The numbers that follow are not calculations or measurements: all are machine-learned estimates of what the specified method would give. Some random noise has been added.

ML-estimated r²SCAN+rVV10 puts the work of separation after relaxation for the Tl (0001)/ruthenium diboride-structured OsB2 (110) stack with Cl at a coverage of 0.83 ML between the layers (remark: this method has passed no lab check, and failed one on pairs that react) at 0.38 J m-2.
For wurtzite-structured BeO (11-20) covered first with Cl at 0.13 monolayer coverage and then with Au (111) (remark: not checked against measurements), the relaxed interfacial work of separation expected from ML-estimated r2SCAN meta-GGA is about 0.1 J m-2.
The ML-estimated r²SCAN+rVV10 relaxed adhesion energy (work per area to split the interface, minimized over which surface keeps the impurity) for the interface between TiAl (101) and Al-terminated 211 MAX-structured Ti2AlN (0001) containing Si at an areal density of 6.5 nm^-2 (remark: this method has passed no lab check, and failed one on pairs that react) is about 2.28 J m-2.
When an interface holding 12.2 atoms/nm² of F between W (110) and TaN (110) (rock salt type) (remark: not checked against measurements) is treated with ML-estimated r2SCAN meta-GGA, the work of separation after relaxation is 0.1 J m-2.
The short answer is that the ML-estimated r2SCAN meta-GGA work of adhesion (energy per area to part the interface into relaxed surfaces, leaving the impurity where the energy is lower) for the interface between TiN (001) and ZrO2 (-111) (baddeleyite type) containing 2.3 F atoms per square nanometre (remark: not checked against measurements) is 0.8 J m-2.
Within ML-estimated r²SCAN+rVV10, the work of separation (relaxed, with the impurity staying on whichever surface gives the lower energy) for the TiN (001)/Zr-terminated aluminium diboride-structured ZrB2 (0001) stack with 13.5 atoms of S per square nanometre between the layers (remark: this method has passed no lab check, and failed one on pairs that react) comes to 1.1 J m-2.
Method: ML-estimated r²SCAN+rVV10; property: relaxed work of separation; structure: rhenium diboride-structured ReB2 (10-10) covered first with Ti at a dose of 1.3e15 cm^-2 and then with RuAl (110) (remark: this method has passed no lab check, and failed one on pairs that react); value: about 5.2 J m-2.
Here the film-substrate work of separation (including relaxation, with the impurity remaining on the surface where it is more stable) for Bi (0001) on B-type pentoxide-structured Nb2O5 (111) with C at 2.17 monolayer coverage between them (remark: not checked against measurements) is given by ML-estimated r2SCAN meta-GGA as 0.3 J m-2.
With ML-estimated r²SCAN+rVV10, the relaxed separation work for a film of Co (0001) on delafossite-structured PdCoO2 (01-12) with F at 0.38 monolayer coverage at the interface (remark: this method has passed no lab check, and failed one on pairs that react) is about 0.8 J m-2.
For reference, the ML-estimated r²SCAN+rVV10 relaxed separation work for Pt (111) on GeO2 (101) (rutile type) with H at an areal density of 13.0 nm^-2 where the two meet (remark: this method failed a lab check: a work of adhesion's change between two substrates) is about 0.50 J m-2.
Next is an interface holding B at 1/4 monolayer coverage between Cu (001) and α-MoB-structured MoB (112) (remark: this method has passed no lab check, and failed one on pairs that react), where ML-estimated r²SCAN+rVV10 puts the relaxed separation work (lower of the values for leaving the impurity on the film or on the substrate) at 3.9 J m-2.
